Compound	Symmetry	Case	Theory	Diffusion barrier [eV]
triclinic CaGe2O5	-	Ca vacancy diffusion, ion charge: 2, path: the easiest	ML-r²SCAN on a learned potential's paths	3.3
Sr3Ca3MnCoAu6O6	Cm	interstitial Sr (Sr(i)) diffusion, ion charge: 2, path: the easiest	ML-r²SCAN on a learned potential's paths	0.7
WAl5	P6322	Al migration by the vacancy mechanism, path: the easiest	ML-r²SCAN on a learned potential's paths	0.6
Ca3GaCo3Si7Ni6	P4/mmm	Ni vacancy diffusion, path: the easiest	ML-r²SCAN on a learned potential's paths	1.8
GeBi4Te7	P-3m1	Ge vacancy diffusion, ion charge: 2, path: the easiest	ML-HSE06 on a learned potential's paths	1.7
GaTaO4	P-1	Ga vacancy diffusion, ion charge: 3, path: the easiest	ML-HSE06 on a learned potential's paths	1.8
Fe2TiO4	P2_1/c	Fe vacancy diffusion, ion charge: 2, path: the easiest	ML-r²SCAN on a learned potential's paths	0.9
Rh	P6_3/mmc	interstitial Rh (Rh(i)) diffusion, path: the easiest	ML-r²SCAN on a learned potential's paths	0.4
Na4Ta3NbO12	R3	interstitial Na (Na(i)) diffusion, ion charge: 1, path: the easiest	ML-r²SCAN on a learned potential's paths	0.5
CaSn4S5	Immm	Ca vacancy diffusion, ion charge: 2, path: the easiest	ML-r²SCAN+rVV10 on a learned potential's paths	1.3
EuGe2-type SrGe2	-	interstitial Ge (Ge(i)) diffusion, path: the easiest	ML-r²SCAN on a learned potential's paths	0.3
TaCuP	Pnma	interstitial Cu (Cu(i)) diffusion, path: the easiest	ML-r²SCAN on a learned potential's paths	0.4
BaCa2Co4	Immm	interstitial Co (Co(i)) diffusion, path: the easiest	ML-r²SCAN on a learned potential's paths	0.7
HfNiAg	P-62m	Ag migration by the interstitial mechanism, path: the easiest	ML-r²SCAN on a learned potential's paths	0.1
Na3Al2As3	Cmcm	Na vacancy diffusion, ion charge: 2, path: the easiest	ML-HSE06 on a learned potential's paths	0.3
Al2MoO6	C2	Al migration by the interstitial mechanism, charge: 2, path: the easiest	ML-HSE06 on a learned potential's paths	1.2
Cd4ZnBe3S8	P1	interstitial Cd (Cd(i)) diffusion, ion charge: 1, path: the easiest	ML-HSE06 on a learned potential's paths	0.5
Sc3SnBiO6	Amm2	O vacancy diffusion, path: the easiest	ML-r²SCAN on a learned potential's paths	0.9
SrTiO3	Pnma	O vacancy diffusion, ion charge: -2, path: the easiest	ML-HSE06 on a learned potential's paths	0.4
TiNbO3N	P2_1/c	Ti vacancy diffusion, ion charge: 3, path: the easiest	ML-HSE06 on a learned potential's paths	2.2
CaVO3	P2_1/c	interstitial O (O(i)) diffusion, ion charge: -2, path: the easiest	ML-r²SCAN+U on a learned potential's paths	0.4
Ni21Ga2B6	Fm-3m	Ni vacancy diffusion, path: the easiest	ML-r²SCAN on a learned potential's paths	1.2
ZnF2	P4_2/mnm	interstitial Zn (Zn(i)) diffusion, ion charge: 2, path: the easiest	ML-r²SCAN on a learned potential's paths	0.4
Ca5Sb3F	I4/mcm	interstitial F (F(i)) diffusion, ion charge: -1, path: the easiest	ML-HSE06 on a learned potential's paths	0.6
Nb3C4	P4/mnc	Nb vacancy diffusion, path: the easiest	ML-r²SCAN on a learned potential's paths	3.0
Rh2S3	R-3c	interstitial S (S(i)) diffusion, path: the easiest	ML-HSE06 on a learned potential's paths	0.7
BaTa2O6	Pbam	Ba migration by the interstitial mechanism, charge: 2, path: the easiest	ML-r²SCAN on a learned potential's paths	3.3
HfZrSe4	P-4m2	Se vacancy diffusion, ion charge: -2, path: the easiest	ML-r²SCAN on a learned potential's paths	1.5
Sc5Se6S2	P4_332	interstitial S (S(i)) diffusion, path: the easiest	ML-r²SCAN+rVV10 on a learned potential's paths	0.7
IrAu	P6_3/mmc	interstitial Ir (Ir(i)) diffusion, path: the easiest	ML-r²SCAN on a learned potential's paths	0.9
Nb2(SeO3)Br2	Pccn	Br vacancy diffusion, ion charge: -1, path: the easiest	ML-r²SCAN+rVV10 on a learned potential's paths	0.9
AlCdIn2Sb5	P2_1/c	interstitial Sb (Sb(i)) diffusion, ion charge: 3, path: the easiest	ML-r²SCAN+rVV10 on a learned potential's paths	0.4